# Learned estimates of DFT results for possibly hypothetical materials (not first-principles results)

Within ML-DFT (PBEsol), RbNa3NbAsO7 in P1 is found to have a predicted least direct gap of 3.37 eV.
Within ML-r2SCAN meta-GGA, trigonal Np$_{3}$Sc$_{3}$UTi$_{4}$CrO$_{24}$ in P312, trigonal is found to have a predicted least direct gap of 0.78 eV.